Cr8B in P-4m2 was studied in ML-DFT (r2SCAN), where its volume equals 12 Å³ per atom. Within ML-r2SCAN+rVV10, rhombohedral BiTiSe2 in R-3m is found to have a width of hyperbolic range of 0.00 eV. Within ML-DFT (r2SCAN), BaSr7In8Ru24 in Cm is found to have an elastic constant (C11) of 151 GPa. Fm-3m Ag(100) on R-3m TlBiTe2(10-11), fit 4 was studied in ML-r2SCAN+rVV10 with HSE06 band edges (remark: this method failed a lab check), where its hole barrier equals 0.6 eV.